* Ag2CdGeTe4 in I-42m, Ag monovacancy: ML-DFT-HSE06 (remark: further charges may be stable) E_CBM - E(0/−1) 0.53 eV
* ordered ZnTe0.125Se0.875 in F-43m, Se-site Cl: ML-DFT-HSE06 (remark: further charges may be stable) E_CBM - E(0/−1) 0.01 eV
* Cu2ZrTe3 in C2/m, Zr-site Al: ML-r²SCAN+rVV10 with HSE06 band edges (remark: further charges may be stable) E_CBM - E(0/−1) 0.35 eV
* YP5 in P21/m, P-site N: ML-r²SCAN with HSE06 band edges (remark: further charges may be stable) E_CBM - E(0/−1) 0.01 eV
* SiS2 in P21/c, N on S's site: ML-DD-RSH-CAM (remark: further charges may be stable) E_CBM - E(0/−1) 2.92 eV
* SrBeGe2N4 in I-4, N-site C: ML-DD-RSH-CAM (remark: further charges may be stable) E_CBM - E(0/−1) 2.59 eV
* TeSe5 in C2, Se-site N: ML-r²SCAN+rVV10 with HSE06 band edges (remark: further charges may be stable) E_CBM - E(0/−1) 0.90 eV
* RbNd(MoO3)2 in C2/c, O monovacancy: ML-DD-RSH-CAM (remark: further charges may be stable; 4f levels left out) E_CBM - E(0/−1) 0.45 eV
* Be2Ge2AsP3 in C2, Co on P's site: ML-r²SCAN with HSE06 band edges (remark: further charges may be stable) E_CBM - E(0/−1) 0.91 eV
* Ag2CdSiSe2S2 in C2, S-site N: ML-r²SCAN with HSE06 band edges (remark: further charges may be stable) E_CBM - E(0/−1) 1.25 eV
* Y6AgSi2S14 in P1, Zr on Ag's site: ML-DFT-HSE06 (remark: further charges may be stable) E_CBM - E(0/−1) 0.01 eV
* Li2Pd(IO3)6 in P3, Zn on Li's site: ML-DFT-HSE06 (remark: further charges may be stable) E_CBM - E(0/−1) 0.73 eV
* Ga4B6O15 in R3, B on Ga's site: ML-DD-RSH-CAM (remark: further charges may be stable) E_CBM - E(0/−1) 1.38 eV
* PbTi3O7 in P21/m, Mn on Ti's site: ML-DFT-HSE06 (remark: further charges may be stable) E_CBM - E(0/−1) 1.85 eV
* LaPS4 in I41/acd, La-site Ca: ML-r²SCAN+rVV10 with HSE06 band edges (remark: further charges may be stable) E_CBM - E(0/−1) 2.82 eV
* Ca3BN3 in P4/mmm, B-site Ni: ML-r²SCAN with HSE06 band edges (remark: further charges may be stable) E_CBM - E(0/−1) 0.87 eV
* AgInS2 in I-42d, S-site N: ML-r²SCAN with HSE06 band edges (remark: further charges may be stable) E_CBM - E(0/−1) 0.85 eV
* Ag2ZnSiTe4 in I-4, Te-site As: ML-DD-RSH-CAM (remark: further charges may be stable) E_CBM - E(0/−1) 1.38 eV
* InGaAs2 in P-4m2, Mg on In's site: ML-DFT-HSE06 (remark: further charges may be stable) E_CBM - E(0/−1) 0.68 eV
* KLuZnTe3 in Cmcm, K vacancy: ML-r²SCAN with HSE06 band edges (remark: further charges may be stable) E_CBM - E(0/−1) 1.97 eV
* Ag4CdSi2Se7 in Cc, Si-site Fe: ML-r²SCAN with HSE06 band edges (remark: further charges may be stable) E_CBM - E(0/−1) 1.43 eV
* Be2C in Fm-3m, Be monovacancy: ML-r²SCAN with HSE06 band edges (remark: further charges may be stable) E_CBM - E(0/−1) 1.96 eV
* BaCu6Ge2S8 in Pbcm, Ba-site Na: ML-r²SCAN with HSE06 band edges (remark: further charges may be stable) E_CBM - E(0/−1) 2.00 eV